Estimates for ideal, clean interfaces

hexagonal ZnO (11-20)/zinc-blende BeTe (110) interface by estimated r2SCAN+rVV10 → work per unit area to separate the interface into two free surfaces 1.01 J m⁻²
hexagonal Ni3N (0001)/cubic PbSe (111) interface by estimated r2SCAN+rVV10 (remark: this method failed a lab check: work of separation) → work per unit area to separate the interface into two free surfaces 1.09 J m⁻²
fluorite-type NiSi2 (110)/tetragonal Pt3Ge (112) interface by estimated r2SCAN+rVV10 → work per unit area to separate the interface into two free surfaces 3.44 J m⁻²
monoclinic Ta2Se3 (10-1)/cubic NbRuSb (110) interface by estimated r2SCAN+rVV10 (remark: this method failed a lab check: work of separation) → work per unit area to separate the interface into two free surfaces 1.09 J m⁻²
R-3m Bi3Se4(0001) on Pnma Ni2Ge(100) by estimated r2SCAN+rVV10 → work per unit area to separate the interface into two free surfaces 1.3 J m⁻²
hcp Os (0001)/orthorhombic Si2N2O (110) interface by estimated r2SCAN+rVV10 (remark: this method failed a lab check: work of separation) → work per unit area to separate the interface into two free surfaces 2.38 J m⁻²
L12 VRh3 (100)/cubic GaSb (100) interface by estimated r2SCAN+rVV10 (remark: this method failed a lab check: work of separation) → work per unit area to separate the interface into two free surfaces 3.06 J m⁻²
Ce (111)/Ti-terminated PbTiO3 (100) by estimated r2SCAN+rVV10 (remark: this method failed a lab check: a work of adhesion's change between two substrates) → reversible work per unit area to separate the interface into two free surfaces 2.44 J m⁻²
cubic LaRh2 (100)/hexagonal Ti (0001) interface by estimated r2SCAN+rVV10 → work per unit area to separate the interface into two free surfaces 4.25 J m⁻²
orthorhombic YGe (001)/tetragonal LaOCl (001) interface by estimated r2SCAN+rVV10 (remark: this method failed a lab check: work of separation) → work per unit area to separate the interface into two free surfaces 0.64 J m⁻²
P63/mcm Sc5Si3(10-10) on Fm-3m Co2FeAl(100) by estimated r2SCAN+rVV10 → work per unit area to separate the interface into two free surfaces 4.25 J m⁻²
cubic La2O3 (110)/cubic KZnF3 (110) interface by estimated r2SCAN+rVV10 → work per unit area to separate the interface into two free surfaces 1.02 J m⁻²
Fd-3m MgCu2(100) on F-43m HoAuSn(110) by estimated r2SCAN+rVV10 (remark: this method failed a lab check: work of separation) → work per unit area to separate the interface into two free surfaces 2.27 J m⁻²
hexagonal FeSn (10-10)/fcc Au (111) interface by estimated r2SCAN+rVV10 → work per unit area to separate the interface into two free surfaces 2.17 J m⁻²
cubic ScAl3 (111)/hexagonal WN (0001) interface by estimated r2SCAN+rVV10 → work per unit area to separate the interface into two free surfaces 5.18 J m⁻²
Fd-3m NdMg2(110) on I4/mcm CoSn2(101) by estimated r2SCAN+rVV10 → work per unit area to separate the interface into two free surfaces 2.21 J m⁻²
zinc-blende ZnTe (111)A/chalcopyrite-type CuPN2 (100) interface by estimated r2SCAN+rVV10 → work per unit area to separate the interface into two free surfaces 1.39 J m⁻²
cubic Ge (111)/rhombohedral RbYS2 (0001) interface by estimated r2SCAN+rVV10 → work per unit area to separate the interface into two free surfaces 0.3 J m⁻²
Al3Sc (111)/NaTaO3 (120) by estimated r2SCAN+rVV10 (remark: this method failed a lab check: a work of adhesion's change between two substrates) → reversible work per unit area to separate the interface into two free surfaces 1.1 J m⁻²
Pm-3m TaIr3(111) on Pm-3m ScPd3(100) by estimated r2SCAN+rVV10 → work per unit area to separate the interface into two free surfaces 4.26 J m⁻²
α-MoB (001)/bcc Na (100) interface by estimated r2SCAN+rVV10 → work per unit area to separate the interface into two free surfaces 1.35 J m⁻²
orthorhombic MoP2 (111)/tetragonal Pd4Se (110) interface by estimated r2SCAN+rVV10 → work per unit area to separate the interface into two free surfaces 3.07 J m⁻²
C15 HfMo2 (100)/tetragonal Si3Ge (110) [diamond structure (100)] interface by estimated r2SCAN+rVV10 (remark: this method failed a lab check: work of separation) → work per unit area to separate the interface into two free surfaces 5.16 J m⁻²
hexagonal ScTe (10-10)/tetragonal Nb4N5 (100) interface by estimated r2SCAN+rVV10 → work per unit area to separate the interface into two free surfaces 1.25 J m⁻²
NaTl-type LiGa (110)/hexagonal Pd2Si (11-21) interface by estimated r2SCAN+rVV10 → work per unit area to separate the interface into two free surfaces 2.13 J m⁻²
hexagonal Re (0001)/orthorhombic Nb3B4 (001) interface by estimated r2SCAN+rVV10 → work per unit area to separate the interface into two free surfaces 4.84 J m⁻²
P4/mmm NbIr(101) on R-3m Bi2Te2Se(0001) by estimated r2SCAN+rVV10 (remark: this method failed a lab check: work of separation) → work per unit area to separate the interface into two free surfaces 1.37 J m⁻²
tetragonal Mn2Au (103)/trigonal Sc2C (01-11) interface by estimated r2SCAN+rVV10 → work per unit area to separate the interface into two free surfaces 2.84 J m⁻²
P-31m Li2ZrF6(10-10) on C2/c LiTa3O8(010) by estimated r2SCAN+rVV10 → work per unit area to separate the interface into two free surfaces 1.08 J m⁻²
rhombohedral As (0001)/cubic BaMoO3 (110) interface by estimated r2SCAN+rVV10 → work per unit area to separate the interface into two free surfaces 0.58 J m⁻²
R-3m Ba3P2O8(0001) on P63/mmc AgCoO2(0001) by estimated r2SCAN+rVV10 → work per unit area to separate the interface into two free surfaces 1.1 J m⁻²
L12 ThRh3 (111)/cubic CoSi2 (111) interface by estimated r2SCAN+rVV10 → work per unit area to separate the interface into two free surfaces 3.73 J m⁻²